| crystal | symmetry | functional | elastic constant (C12) [GPa] |
|---|---|---|---|
| ScPd₅In₂ | I4/mmm, No. 139 | ML-DFT-r2SCAN | 112 |
| TiPd4Nb3 | Pmmm | ML-DFT-r2SCAN | 157 |
| V₂Pd₆PtAu | C2, No. 5 | ML-DFT-r2SCAN | 155 |
| Y₂NiP | Cmcm, No. 63 | ML-r2SCAN+rVV10 | 53 |
| Ga₇Si₄Se₄ | P1̄, No. 2 | ML-r2SCAN+rVV10 | 30 |
| NbTe | Pnma, No. 62 | ML-DFT-r2SCAN | 61 |
| V2AlGe3 | Amm2 | ML-DFT-r2SCAN | 82 |
| Na₃MoO₄Cl | P4/nmm, No. 129 | ML-DFT-r2SCAN | 24 |
| La3NiGa | C2/m | ML-DFT-r2SCAN | 32 |
| WPdAg | I4mm, No. 107 | ML-DFT-r2SCAN | 97 |
| Au2As2S6 | C2/m | ML-r2SCAN+rVV10 | 19 |
| CuZr₄S₈ | R3̄m, No. 166 | ML-r2SCAN+rVV10 | 38 |